Surrogate-model predictions

Crystal	Space group	Case	Functional	Binding energy E_b for Fermi level at the conduction band minimum (energy cost of separating the pair) [eV]
4H-SiC	P63mc	interstitial Cr next to interstitial O	ML-HSE	0.96